Estimated by a model fitted to DFT

Q: What does estimated HSE give for the scandium-sodium pair (Sc_Si–Na_Si) in β-silicon nitride (space group P6_3/m) (remark: shallow levels aren't counted)?
A: The transition level above valence band (-2/-3) is 2.71 eV.

Task: estimate the ML-predicted HSE result for the iron-silicon pair (Fe_i–Si_Hf) in hafnia (HfO2) (space group Pca2_1) (remark: shallow levels aren't counted).
Answer: transition level above valence band (-3/-4) 5.64 eV

Task: estimate the ML-HSE result for the nickel-indium pair (Ni_i–In_Ga) in β-gallium(III) oxide (space group C2/m) (remark: shallow levels aren't counted).
Answer: transition level above valence band (+1/0) 3.22 eV

Q: What does ML-predicted HSE give for Be on Al's site next to Li on Al's site in α-Al2O3 (space group R-3c) (remark: shallow levels aren't counted)?
A: The transition level above valence band (+2/+1) is 0.36 eV.